Machine-learning estimates, not calculations

formula & case & theory & remark & +2/0 level, VBM-referenced [eV] \\
\hline
rutile TiO2 & As-on-Ti substitution with one Cu atom in an interstitial position as its nearest neighbour & ML-predicted HSE06 & shallow levels aren't counted & 2.69 \\